{"formula": "triclinic V3Na3Te3As4O25", "sg": "P-1", "case": "neutral vacancy on the O sublattice, in the oxygen-rich limit", "xc": "ML-hybrid DFT (HSE06)", "formation energy [eV]": 1.6}